Machine-learning estimates, not calculations

Crystal, Symmetry, System, Theory, Remark, Thermodynamic -2/-3 level above the valence band [eV]
monoclinic HfO2, P21/c, Ag on Hf's site next to Ti on Hf's site, ML-estimated HSE06, shallow levels aren't counted, 2.01